# Neural-network predictions for materials that may not exist

compound & theory & ideal work of separation (unrelaxed) [J m-2] \\
\hline
Tl(0001)–ML HfSe₂ interface & ML-r2SCAN+rVV10 & 0.5 \\